Machine-learning estimates for possibly hypothetical materials (not calculations).

Compound  Theory  Remark  Electron barrier [eV]
TaSb2(001) contact to SiGe(110)  ML-r²SCAN+rVV10 with HSE06 band edges  this method failed a lab check  0.86
Ag(110) contact to Se(10-10)  ML-r²SCAN+rVV10 with HSE06 band edges  this method failed a lab check  0.73
ZrTe5(010) contact to Ag3PO4(100)  ML-r²SCAN+rVV10 with HSE06 band edges  this method failed a lab check  0.68
HfSi2(010) contact to tetragonal BaTiO3(210)  ML-r²SCAN+rVV10 with HSE06 band edges  this method failed a lab check  0.15
Pd3Te2(010) contact to BPO4(100)  ML-r²SCAN+rVV10 with HSE06 band edges  this method failed a lab check  2.35
Fd-3m LaRu2(100) on P63mc GaN(0001)A, fit 2  ML-r²SCAN+rVV10 with HSE06 band edges  this method failed a lab check  1.21
Pm-3m CoGa(110) on Fm-3m LiH(100)  ML-r²SCAN+rVV10 with HSE06 band edges  this method failed a lab check  1.50
Cu(111) contact to LiF(100)  ML-r²SCAN+rVV10 with HSE06 band edges  this method failed a lab check  5.58
TaSe3(001) contact to CaSO4(001)  ML-r²SCAN+rVV10 with HSE06 band edges  this method failed a lab check  5.21
Fd-3m Bi2Ru2O7(110) on I-42d AgAlTe2(101)  ML-r²SCAN+rVV10 with HSE06 band edges  this method failed a lab check  1.39
ScS(100) contact to Lu2WO6(001)  ML-r²SCAN+rVV10 with HSE06 band edges  this method failed a lab check  0.51
MnPt(110) contact to Ba2Bi2O5(100)  ML-r²SCAN+rVV10 with HSE06 band edges  this method failed a lab check  0.81